These calculated values have been blurred a little, so none is exact.

In this work, the electron barrier from the lower sheet into the upper for PtSeTe/MoxW1−xTe2 (x = 0.25) bilayer at the approximate r2SCAN+rVV10 with HSE06 band edges level is about 0.11 eV.
For PbFI on WTe2, approximate r2SCAN+rVV10 with HSE06 band edges gives the electron barrier from the lower sheet into the upper as about -0.46 eV.
For PtSeS/MoxW1−xS2 (x = 0.75) bilayer, approximate r2SCAN+rVV10 with HSE06 band edges gives the electron barrier from the lower sheet into the upper as about -0.31 eV.
If approximate r2SCAN+rVV10 with HSE06 band edges is used for GeH on PtTeSe, the resulting electron barrier from the lower sheet into the upper is about 1.54 eV.
The approximate r2SCAN+rVV10 with HSE06 band edges electron barrier from the lower sheet into the upper for WSTe/MoxW1−xS2 (x = 0.5) bilayer is about 1.07 eV.
